Learned estimates of DFT results (not first-principles results):

an ML model of a learned potential predicts that amorphous Si41Sr36Al23 oxide has a density ρ of 3.29 g/cc.
ML-r2SCAN with HSE06 band edges gives O-terminated diamond (110) with a ScNi2Ga overlayer (remark: this method failed a lab check) a Schottky barrier Φ_n of 3.83 eV.
ML-r²SCAN gives Rb(H2SO4)(HSO4) (P21/c) an average electron effective mass of 0.55 mₑ.
ML-r²SCAN predicts that a-SiO2/a-HfO2 (oxide layer: 75% Tb + 25% Sn) (remark: a learned potential made the glass; this method failed a lab check; the HfO2 is largely crystalline) has a threshold voltage shift ΔV_th of -0.333 V.